Estimates for ideal, clean interfaces

[estimated r2SCAN+rVV10] cubic GaP(111)A/hexagonal Si3N4(0001): W_sep = 2.3 J m-2
[estimated r2SCAN+rVV10] Chevrel-phase Mo3Te4(01-12)/bcc Nb(110): W_sep = 1.9 J m-2
[estimated r2SCAN+rVV10] orthorhombic YCuS2(100)/trigonal La2O2S(01-11): W_sep = 0.8 J m-2
[estimated r2SCAN+rVV10] NiAl(110) on Li2CO3(001) (zabuyelite structure) (remark: this method failed a lab check: a work of adhesion's change between two substrates): W_sep = 0.4 J m-2
[estimated r2SCAN+rVV10] Pm-3m ScRh3(110) on P213 RuGe(110) (remark: this method failed a lab check: work of separation): W_sep = 4.1 J m-2
[estimated r2SCAN+rVV10] tetragonal Si3Ge(112) [diamond structure (110)]/mullite-type Bi2Al4O9(010): W_sep = 0.9 J m-2
[estimated r2SCAN+rVV10] P63/mcm Sc5Si3(0001) on Pm-3m MgAu(110): W_sep = 2.1 J m-2
[estimated r2SCAN+rVV10] P4/mmm FePt(101) on Fd-3m HfMo2(110): W_sep = 4.1 J m-2
[estimated r2SCAN+rVV10] cubic MgAg(100)/trigonal ZrSe2(0001) (remark: this method failed a lab check: work of separation): W_sep = 1.2 J m-2
[estimated r2SCAN+rVV10] CuZn(110)/Ti2N(111) (remark: this method has passed no lab check, and failed one on pairs that react): W_sep = 2.6 J m-2
[estimated r2SCAN+rVV10] P63mc PbI2(0001) on P63/mmc Al5C3N(0001): W_sep = 0.3 J m-2
[estimated r2SCAN+rVV10] P4/mbm V3B2(201) on Pm-3m RuAl(110): W_sep = 5.6 J m-2
[estimated r2SCAN+rVV10] hcp Os(10-10)/delafossite PtCoO2(0001): W_sep = 6.2 J m-2
[estimated r2SCAN+rVV10] rhombohedral TlBiS2(0001)/antifluorite K2S(110): W_sep = 0.4 J m-2
[estimated r2SCAN+rVV10] orthorhombic NiGe(001)/rhombohedral MoS2(0001) (remark: this method failed a lab check: work of separation): W_sep = 0.5 J m-2
[estimated r2SCAN+rVV10] Pm-3n Nb3Au(110) on P6/mmm YCu5(10-10): W_sep = 3.5 J m-2
[estimated r2SCAN+rVV10] hexagonal Mg(10-10)/tetragonal Nd2O2Te(103) (remark: this method failed a lab check: work of separation): W_sep = 0.8 J m-2
[estimated r2SCAN+rVV10] hexagonal Zn(0001)/cubic YMg(111): W_sep = 2.1 J m-2
[estimated r2SCAN+rVV10] tetragonal FePt(100)/orthorhombic PtGe2(010): W_sep = 3 J m-2
[estimated r2SCAN+rVV10] zinc-blende AlSb(100)/marcasite-type OsSb2(110): W_sep = 1.2 J m-2
[estimated r2SCAN+rVV10] tetragonal MnPd(101)/tetragonal AgAlSe2(101) (remark: this method failed a lab check: work of separation): W_sep = 1.6 J m-2
[estimated r2SCAN+rVV10] Be(0001) on TaSi2(10−11) (C40 structure) (remark: this method has passed no lab check, and failed one on pairs that react): W_sep = 3.1 J m-2
[estimated r2SCAN+rVV10] hexagonal WB2(0001)/rhombohedral Ba3As2O8(0001) (remark: this method failed a lab check: work of separation): W_sep = 0.5 J m-2
[estimated r2SCAN+rVV10] tetragonal Zr2Si(101)/tetragonal Sn(110): W_sep = 2.6 J m-2
[estimated r2SCAN+rVV10] Au(111)/V-terminated VB2(0001) (remark: this method has passed no lab check, and failed one on pairs that react): W_sep = 4.3 J m-2
[estimated r2SCAN+rVV10] C15 HfMo2(111)/L12 HfIr3(111): W_sep = 5.9 J m-2
[estimated r2SCAN+rVV10] B2 YAg(110)/rock-salt HoS(100): W_sep = 1.4 J m-2
[estimated r2SCAN+rVV10] Fm-3m Ag(111) on I4/mmm Gd2BiO2(103): W_sep = 1.1 J m-2
[estimated r2SCAN+rVV10] orthorhombic BaPd(111)/orthorhombic In4Se3(100) (remark: this method failed a lab check: work of separation): W_sep = 1.5 J m-2
[estimated r2SCAN+rVV10] fcc Cu(100)/orthorhombic Co2Si(100): W_sep = 3.8 J m-2
[estimated r2SCAN+rVV10] orthorhombic CrB(111)/cubic CaS(100) (remark: this method failed a lab check: work of separation): W_sep = 1 J m-2
[estimated r2SCAN+rVV10] cubic PmPo(100)/c-BN(110) (remark: this method failed a lab check: work of separation): W_sep = 0.7 J m-2